Estimates from a network trained on simulations for real and hypothetical materials (not simulated directly).

Calculations on LuMnBO5 (P21/c) with ML-r²SCAN yield a shear modulus of 104 GPa.
With ML-r2SCAN+rVV10 with HSE06 band edges, we obtain for the interface between Ga(010) and MgCO3(10−14) an electron barrier of 2.89 eV.
Calculations on Nb on Al's site in MgAlBO4 (Pnma) with ML-DD-RSH-CAM (remark: further charges may be stable) yield a transition level above valence band (+1/0) of 5.61 eV.
With ML-r2SCAN+U, we obtain for CaZnNP3O12 (#9) (remark: without LO-TO splitting) a highest zone-center phonon of 1436 cm⁻¹.
With ML-r2SCAN+rVV10, we obtain for a L12 CuAu3(111)/orthorhombic MgB4(001) stack, coincidence cell 2 (remark: this method failed a lab check) a work of separation of 2.61 J/m².
Calculations on ZnO(0001) with an Ag3Sb overlayer with ML-r2SCAN with HSE06 band edges (remark: this method failed a lab check) yield an electron barrier of -0.24 eV.
Calculations on Ga0.59Sr0.41O1.295 glass with ML-r²SCAN (remark: a learned potential made the glass) yield a predicted gap with tail states of 3.36 eV.
With ML-r2SCAN+rVV10 with HSE06 band edges, we obtain for tetragonal HfO2(100) grown on trigonal Te(10-10) a valence offset (film less substrate) of -2.59 eV.
Calculations on the (110) Ga3YCaO7 surface (#13) (from the bulk band edges) with ML-r²SCAN yield an ionization energy of 7.02 eV.
Calculations on Sn2Mg2SbP3 (#5) with ML-r2SCAN+rVV10 yield a mean lattice thermal conductivity with one isotope of each element at 300 K by the Boltzmann equation in r2SCAN of 11.1 W/(m K).
With ML-HSE, we obtain for the (010) Cd4Sb3As surface (#7) (from the bulk band edges) an ionization energy of 4.79 eV.
Calculations on W9Ga2Sm6Se6S48 (#4) with ML-r²SCAN yield a shear modulus of 13.0 GPa.
Calculations on Mn3W (#194) with ML-PBEsol + spin-orbit coupling yield a phonon-limited resistivity at 300 K of 105 μΩ cm.
Calculations on Ir2PbF8 (#121) with ML-r²SCAN yield a predicted band gap of 1.70 eV.
Calculations on Zr0.66Sr0.34O1.66 glass with ML-r2SCAN with HSE06's shift (remark: a learned potential made the glass; this method failed a lab check) yield a predicted Tauc gap of 5.27 eV.
Calculations on a missing sulfur atom in Be4As2S (#137) (in the growth that favours it most) with ML-r2SCAN with HSE06 band edges (remark: further charges may be stable) yield a formation energy with Fermi level in mid gap of 2.58 eV.
Calculations on NpTlFr2Te4 (#10) with ML-HSE yield a predicted band gap of 0.00 eV.
With ML-r2SCAN+rVV10, we obtain for ZnY4Ge2S11 (#9) (temperature: 300) a mean lattice thermal conductivity with one isotope of each element at 300 K by the Boltzmann equation in r2SCAN of 0.82 W/(m K).
Calculations on InRuTiSc (#99) with ML-r²SCAN yield a bulk modulus of 117 GPa.
Calculations on P and Hf on each other's sites in Sr2HfZrP4 (P2/m) (charge: 0) with ML-r²SCAN yield an energy to exchange two nearby atoms of 5.18 eV.
With ML-r2SCAN+rVV10 with HSE06 band edges, we obtain for magnesium substituting for aluminum in Al2SiTe (#122) (remark: further charges may be stable) a transition level above valence band (0/-1) of 0.50 eV.
With ML-r²SCAN, we obtain for Bi0.52Pb0.48O1.26 glass (remark: a learned potential made the glass) a static dielectric constant of 21.2.
With ML-r²SCAN, we obtain for amorphous SiO2/HfO2 with a mixed-oxide dipole layer (50% Ga, 50% Sn) (remark: a learned potential made the glass; this method failed a lab check; the HfO2 is largely crystalline) a threshold shift of 0.045 V.
Calculations on Lu3Os on top of amorphous HfSiO4, interfacial oxygen 2 nm⁻² with ML-r²SCAN (remark: a learned potential made the glass) yield a unrelaxed work of separation of 2.90 J/m².